Throughout this document, values are a machine-learned model's estimates of what the named functional would produce, not calculations or measurements. Some random noise has been added.

Result for Hf at a site normally held by Sn as a nearest neighbour of the Sb-on-O substitution in rutile SnO2, ML-predicted HSE06 level, pairing energy (isolated neutral defects minus neutral pair, positive if bound): -0.7 eV.
ML-predicted HSE06 predicts the pairwise binding energy for a single Pd interstitial with one S atom in an interstitial position as its nearest neighbour in β-Ga2O3 (remark: all defects neutral) to be about 3.39 eV.
This section concerns interstitial Ti at the VIr3/Si(111) interface (remark: an idealized interface), whose dopant segregation energy in ML-predicted r2SCAN is -2.01 eV.
Based on ML-predicted HSE06, the pairwise binding energy for a vacancy left by a missing Si atom and a single Sb atom replacing C on neighbouring sites in 3C-SiC (remark: all defects neutral) is estimated at 7.2 eV.
Modelling an interface between Ti2Ga3 (relaxed from COD 1522704) and Si(111) containing Pd at an interstitial site (remark: an idealized interface) with ML-predicted r2SCAN, one finds that the segregation energy (final minus initial energy as the dopant leaves the semiconductor interior for the best interface site) is -2.3 eV.
This section concerns the 1NN complex of interstitial Cu with a single vanadium interstitial in 4H-SiC, whose binding energy (neutral pair relative to its separate neutral parts, positive if bound) in ML-predicted HSE06 is 1.22 eV.
If ML-predicted HSE06 is used for the first-neighbour pair formed by the Ni_i defect and one Au atom in an interstitial position in SiGe, ordered as zinc blende (the real alloy is random) (remark: all defects neutral), the resulting pairwise binding energy is about 0.8 eV.
The short answer is that the ML-predicted r2SCAN energy of segregation (dopant at the optimal interface site minus dopant in the semiconductor) for the Yb/Si(001) interface with one Hf atom in an interstitial position (remark: an idealized interface) is -1.2 eV.
[ML-predicted HSE06] The defect-pair binding energy for the first-neighbour pair formed by an extra Ru atom between lattice sites and the B_i defect in zircon, ZrSiO4 (remark: all defects neutral) is 1.0 eV.
Checked the ML-predicted r2SCAN impurity-modified work of separation for the Fe(110)/NaCl(110) (rock salt structure) junction incorporating 4.6 atoms/nm² of S (remark: not checked against measurements) and got 0.27 J/m².
For a system consisting of the Al(111)/B-ended aluminium diboride-type TaB2(0001) interface with 0.33 ML of C (remark: not checked against measurements), the ML-predicted r2SCAN relaxed work of separation (impurity left on the energetically preferred surface) is 1.54 J/m².
Within ML-predicted HSE06, the pair binding strength (energy by which the neutral pair lies below its separate neutral constituents) for the Sb-on-O substitution directly beside the F_O substitutional defect in Cu2O comes to about 2.1 eV.
Turning to a pair of adjacent defects in hexagonal La2O3 comprising one Cr atom in place of a host La atom and substitutional Sb on the O site, the ML-predicted HSE06 pair binding energy (energy of the isolated neutral defects minus that of the neutral pair) amounts to 1.6 eV.
The dopant segregation energy (best interface site relative to the semiconductor interior, negative if the interface is preferred) that ML-predicted r2SCAN assigns to a single vanadium interstitial at the interface between Ru and Si(110) (remark: an idealized interface) is -2.2 eV.
Within ML-predicted r2SCAN, the relaxed work of adhesion for Pt(001) in contact with monoclinic tungsten trioxide-type WO3(001) across an interface containing 9.2 atoms/nm² of S (remark: not checked against measurements) comes to 0.1 J/m2.
As for an interstitial Al atom at the Ge(111) face beneath a layer of Zr (hcp) (remark: an idealized interface), the segregation energy (best interface site versus semiconductor bulk, negative values favour pile-up) with ML-predicted r2SCAN comes out at about -3.7 eV.
In the ML-predicted HSE06 description of the Sn_B substitutional defect paired with Ag substituting for B at nearest-neighbour distance in BAs (F-43m), the association energy (energy released on pairing, with all species neutral) is 1.6 eV.
